{"formula": "Al2TeS2", "sg": "No. 109", "xc": "ML-r²SCAN and r²SCAN+rVV10", "static permittivity": 7.4}
{"formula": "Li3AlCuF7", "sg": "No. 15", "xc": "ML-r2SCAN", "static permittivity": 6.9}
{"formula": "Be3Zn2Se2S3", "sg": "No. 26", "xc": "ML-r2SCAN", "static permittivity": 8.0}
{"formula": "Mg3BeTe4", "sg": "No. 31", "xc": "ML-r2SCAN", "static permittivity": 7.9}
{"formula": "ScInPb2F8", "sg": "No. 2", "xc": "ML-r²SCAN+U and HSE06", "static permittivity": 24.4}
{"formula": "Al3Ga3SbTe6As", "sg": "No. 186", "xc": "ML-r²SCAN and r²SCAN+rVV10", "static permittivity": 10.8}
{"formula": "Ba3CdAs2O9", "sg": "No. 164", "xc": "ML-r2SCAN", "static permittivity": 24.3}
{"formula": "AgVOF4", "sg": "No. 14", "xc": "ML-r2SCAN", "static permittivity": 7.9}
{"formula": "Fr3BAs2", "sg": "I4/mmm", "xc": "ML-r²SCAN and r²SCAN+rVV10", "static permittivity": 9.6}
{"formula": "Cs2HfZrSiMo3O16", "sg": "No. 143", "xc": "ML-r2SCAN", "static permittivity": 9.8}
{"formula": "Sr4IrO6", "sg": "R-3c", "xc": "ML-PBEsol+U", "static permittivity": 16.8}
{"formula": "TlFI2", "sg": "No. 15", "xc": "ML-HSEsol", "static permittivity": 16.9}